formula	symmetry	case	method	RPBE-calculated hydrogen adsorption energy ΔE_H* [eV]
hexagonal lanthanum zirconium beryllium arsenide (La5Zr10Be3As6)	#186	(10-10) surface	ML-RPBE	-1.02